Surrogate-model predictions for known or invented materials.

ML-r2SCAN+rVV10 with HSE06 band edges predicts that Pnnm RuSb2(110) on I-4 Cu2ZnSnS4(100) has a VBO (film relative to the substrate) of 0.19 eV.